1. P63/mmc ZrNi3(10-11) on Fd-3m ZnCr2O4(100): ML-r2SCAN+rVV10 interface dipole -1.47 eV
2. Fm-3m BaF2(110) on I-42d CdSnAs2(100): ML-r2SCAN+rVV10 interface dipole -1.72 eV
3. orthorhombic PbBr2(100)/orthorhombic Sr3GeO(100) stack: ML-r2SCAN+rVV10 interface dipole 2.59 eV
4. hexagonal Ti(0001)/tetragonal Sr4P2O(001) stack: ML-r2SCAN+rVV10 interface dipole 2.94 eV
5. P21/c Ag2SiS3(10-1) on F-43m BN(110): ML-r2SCAN+rVV10 interface dipole 0.10 eV
6. orthorhombic YF3(010)/rhombohedral MgCN2(11-20) stack, fit 3: ML-r2SCAN+rVV10 interface dipole 0.25 eV
7. tetragonal Ti5Se4(100)/trigonal TiS2(0001) stack: ML-r2SCAN+rVV10 interface dipole -2.29 eV
8. cubic Ba2MgWO6(110)/tetragonal InGaP2(100) [zincblende (110)] stack: ML-r2SCAN+rVV10 interface dipole -1.49 eV
9. Pm-3n Cr3Si(110) on R-3m CaCN2(11-20): ML-r2SCAN+rVV10 interface dipole 1.88 eV
10. trigonal BiPO4(0001)/tetragonal PbTiO3(100) stack: ML-r2SCAN+rVV10 interface dipole 0.75 eV
11. hexagonal Hf2S(0001)/tetragonal ThOS(001) stack: ML-r2SCAN+rVV10 interface dipole -0.07 eV
12. L12 VRh3(111)/C54 RuAl2(001) stack: ML-r2SCAN+rVV10 interface dipole 0.75 eV